Approximate values: calculated results with some random noise added.

Approximate r²SCAN predicts the dopant energy difference (Si0.5Ge0.5 interior minus Si interior) for Mg incorporated on Ge or Si sites at the boundary between the Si0.5Ge0.5 layer and the underlying Si(001) (1.69×10¹⁴ per cm²) (remark: the alloy is an ordered stand-in) to be -0.6 eV.
At the approximate HSE06 level, the pairing energy (p-type limit, E_F = E_v, > 0 is attractive) for a Zn antisite on the Ga site neighboring a Zn antisite on the Ga site in indium gallium zinc oxide (P2/m, No. 10, an ordered alloy) is about -0.02 eV.
Approximate r2SCAN+rVV10 predicts the work of separation for the Cd (0001)/Ni2Si (100) interface to be about 1.9 J/m².
We consider a C vacancy neighboring a Ga-on-Si substitution in 4H-carborundum, for which the approximate r²SCAN minimum energy found with respect to the nearest pair for charge -1 and defect–defect distance 3.61 Å is 0.63 eV.
In this work, the segregation energy normalised per defect for a (10-11) grain boundary in Ru with S substituted at the small-volume site at the approximate r²SCAN level is about -1.4 eV.
Method: approximate r²SCAN; property: transition level (3-/+) above E_v; structure: a C-on-La substitution in A-lanthanum sesquioxide (remark: C_La(-3) can rearrange into a lower defect; C_La can rearrange into a lower defect; the host may rearrange around C_La(-3)); value: 2.85 eV.
System: As on Si's site next to Ge on Si's site in diamond cubic Si (Fd-3m); functional: approximate HSE06; pairing energy (p-type limit, E_F = E_v, > 0 is attractive): 0.3 eV.
Here the ΔE_c (Tl2PtCl6 relative to C) for a film of cubic Tl2PtCl6 (111) on cubic C (111) is given by approximate r2SCAN+rVV10 with HSE06 band edges as about -2.67 eV.
This section concerns monoclinic HfZrO4 (001) [ferroelectric hafnia (100)] covered by hexagonal Ti2AlC (0001) (remark: this method failed a lab check: a barrier's change between two metals on one substrate), whose Φ_Bp in approximate r2SCAN+rVV10 with HSE06 band edges is 4.38 eV.
In the case of largely disordered Be3Pt on amorphous ZrO2 (remark: a learned potential made the glass), the W_sep (unrelaxed) from approximate r²SCAN is 3.29 J/m².
If approximate r²SCAN is used for Na in Ti at 800 K, the resulting ΔG_seg at grain boundaries is about -0.14 eV.
Result for a Ge-on-Al substitution neighboring a Ga-on-Al substitution in α-aluminum(III) oxide, approximate r²SCAN level, metastable acceptor level (-/0) above E_v: 5.0 eV.
In this work, the migration barrier ΔE_m in all three dimensions (upper limit) for interstitial Cl diffusion in wurtzite gallium mononitride (charge state -1) at the approximate r²SCAN level is 1.4 eV.
For In incorporated on Ge or Si sites at the boundary between the Si0.5Ge0.5 layer and the underlying Si(111) (1.95×10¹⁴ per cm²) (remark: the alloy is an ordered stand-in), the bulk-to-interface segregation energy ΔE_seg (Si0.5Ge0.5 bulk reference) at the approximate HSE06 level of theory is about 0.02 eV.
